{"compound": "Ge2MoO5", "space_group": "I4/mmm", "method": "ML-r2SCAN+U", "CB1–CB2 separation within the CBM spin channel [eV]": 0.30}
{"compound": "Na2LiNpBr6", "space_group": "R3", "method": "ML-r2SCAN+rVV10", "CB1–CB2 separation within the CBM spin channel [eV]": 0.02}
{"compound": "Rb4La3CeO8", "space_group": "R-3m", "method": "ML-r2SCAN+U", "CB1–CB2 separation within the CBM spin channel [eV]": 0.10}
{"compound": "UP2Se6", "space_group": "P4_2/m", "method": "ML-r2SCAN+rVV10", "CB1–CB2 separation within the CBM spin channel [eV]": 0.01}
{"compound": "Cs2Ca2PuO6", "space_group": "P2_1", "method": "ML-r2SCAN", "CB1–CB2 separation within the CBM spin channel [eV]": 0.02}
{"compound": "Cs3Ce2NpS6", "space_group": "C2/m", "method": "ML-r2SCAN+rVV10", "CB1–CB2 separation within the CBM spin channel [eV]": 0.17}
{"compound": "CsCrF4", "space_group": "P2_1/c", "method": "ML-r2SCAN", "CB1–CB2 separation within the CBM spin channel [eV]": 0.05}
{"compound": "PuI2F2", "space_group": "Fdd2", "method": "ML-r2SCAN", "CB1–CB2 separation within the CBM spin channel [eV]": 0.01}
{"compound": "Ba5Mo2W3S20", "space_group": "P2_1/m", "method": "ML-r2SCAN", "CB1–CB2 separation within the CBM spin channel [eV]": 0.00}
{"compound": "Sr3Mn2PtO9", "space_group": "R-3m", "method": "ML-r2SCAN+U", "CB1–CB2 separation within the CBM spin channel [eV]": 0.02}
{"compound": "Fe6Mo6I11O8F5", "space_group": "C2/c", "method": "ML-r2SCAN+U", "CB1–CB2 separation within the CBM spin channel [eV]": 0.02}
{"compound": "Sr3ZnRu2O9", "space_group": "P2_1/c", "method": "ML-r2SCAN", "CB1–CB2 separation within the CBM spin channel [eV]": 0.01}